Surrogate-model predictions

titanium disilicide (001) [Fddd]/copper aluminum oxide (11-20) [R-3m] by ML-estimated r2SCAN+rVV10 (remark: this method failed a lab check: work of separation) => work per unit area to separate the interface into two free surfaces 1.45 J m⁻²
yttrium disilicate (110)–CuPd(110) interface by ML-estimated r2SCAN+rVV10 (remark: this method failed a lab check: a work of adhesion's change between two substrates) => reversible work per unit area to separate the interface into two free surfaces 1.08 J m⁻²
ditantalum boride (211) [I4/mcm]/gallium nitride (10-10) [P6_3mc] by ML-estimated r2SCAN+rVV10 (remark: this method failed a lab check: work of separation) => work per unit area to separate the interface into two free surfaces 2.87 J m⁻²
PdCoO2(0001) [R-3m]/BiAlO3(11-20) [R3c] by ML-estimated r2SCAN+rVV10 (remark: this method failed a lab check: work of separation) => work per unit area to separate the interface into two free surfaces 2.59 J m⁻²
BaAg2(011) [Imma]/tungsten mononitride (0001) [P-6m2] by ML-estimated r2SCAN+rVV10 => work per unit area to separate the interface into two free surfaces 2.75 J m⁻²
cesium auride (110) [Pm-3m]/lead sulfide (110) [Fm-3m] by ML-estimated r2SCAN+rVV10 => work per unit area to separate the interface into two free surfaces 0.74 J m⁻²
cobalt disilicide (111) [Fm-3m]/niobium-tin(111) [Pm-3n] by ML-estimated r2SCAN+rVV10 => work per unit area to separate the interface into two free surfaces 3.89 J m⁻²
Pd3Sn(110) [Pm-3m]/silicon(100) [Fd-3m] by ML-estimated r2SCAN+rVV10 (remark: this method failed a lab check: work of separation) => work per unit area to separate the interface into two free surfaces 3.56 J m⁻²